Machine-learning estimates, not calculations

tetragonal Gd2BiO2 (101) grown on trigonal Te (10-10) by ML-predicted r²SCAN+rVV10 (remark: this method failed a lab check: work of separation) → work of separation 0.94 J/m²
cubic HoS (100) grown on rhombohedral NiS (11-20) by ML-predicted r²SCAN+rVV10 → work of separation 1.79 J/m²
orthorhombic Pd3S (111) grown on hexagonal Ta2AlC (0001) by ML-predicted r²SCAN+rVV10 → work of separation 4.56 J/m²
Cu(001) on WSi-ended W5Si3(110) (W5Si3 structure) by ML-predicted r²SCAN+rVV10 (remark: this method has passed no lab check, and failed one on pairs that react) → work of separation 3.94 J/m²
cubic Au (100) grown on trigonal La2O2S (0001) by ML-predicted r²SCAN+rVV10 (remark: this method failed a lab check: work of separation) → work of separation 0.85 J/m²
rhombohedral PtTe (0001) grown on monoclinic CuAl (001) by ML-predicted r²SCAN+rVV10 → work of separation 1.25 J/m²
cubic V (100) grown on tetragonal Ni3P (100) by ML-predicted r²SCAN+rVV10 → work of separation 5.08 J/m²
cubic YPd3 (110) grown on orthorhombic CoB (110) by ML-predicted r²SCAN+rVV10 → work of separation 4.16 J/m²
orthorhombic CoGe2 (111) grown on cubic TiN (100) by ML-predicted r²SCAN+rVV10 → work of separation 1.23 J/m²
tetragonal YSi2 (103) grown on cubic HfRu (110) by ML-predicted r²SCAN+rVV10 → work of separation 3.13 J/m²
cubic Ti3AlN (100) grown on hexagonal NdGa2 (10-12) by ML-predicted r²SCAN+rVV10 → work of separation 2.67 J/m²
P21/c Co2Al9(101) on 6H SiC(0001)B by ML-predicted r²SCAN+rVV10 (remark: this method failed a lab check: work of separation) → work of separation 3.73 J/m²
Fm-3m Pd(111) on Fddd TiGe2(010) by ML-predicted r²SCAN+rVV10 → work of separation 3.6 J/m²
cubic YbIn (110) grown on tetragonal Y2BiO2 (103) by ML-predicted r²SCAN+rVV10 → work of separation 1.33 J/m²
orthorhombic CaZrO3 (010) grown on cubic AlAs (100) by ML-predicted r²SCAN+rVV10 → work of separation 1.84 J/m²
C40-type TaSi2 (11−21)–Ta (110) interface by ML-predicted r²SCAN+rVV10 (remark: this method has passed no lab check, and failed one on pairs that react) → work of separation 4.47 J/m²
orthorhombic ScAlN2 (010) [wurtzite (10-10)] grown on trigonal MgBr2 (0001) by ML-predicted r²SCAN+rVV10 → work of separation 0.46 J/m²
Ccce AuSn4(010) on I4/mmm SnF4(001) by ML-predicted r²SCAN+rVV10 (remark: this method failed a lab check: work of separation) → work of separation 0.38 J/m²
Pm-3m ScPd3(100) on R-3m CaCN2(01-12) by ML-predicted r²SCAN+rVV10 (remark: this method failed a lab check: work of separation) → work of separation 1.02 J/m²
cubic TiN (100) grown on tetragonal PtS (110) by ML-predicted r²SCAN+rVV10 (remark: this method failed a lab check: work of separation) → work of separation 1.56 J/m²
I4/mcm Zr2Si(001) on Pm-3m ThRh3(100) by ML-predicted r²SCAN+rVV10 → work of separation 6.09 J/m²
Pm-3m FeRh(100) on F-43m ScNiBi(110) by ML-predicted r²SCAN+rVV10 (remark: this method failed a lab check: work of separation) → work of separation 2.59 J/m²
cubic Ag (100) grown on rhombohedral MoS2 (0001) by ML-predicted r²SCAN+rVV10 (remark: this method failed a lab check: work of separation) → work of separation 0.8 J/m²
Pmmm KAuO2(001) on Fm-3m SrF2(111) by ML-predicted r²SCAN+rVV10 → work of separation 0.18 J/m²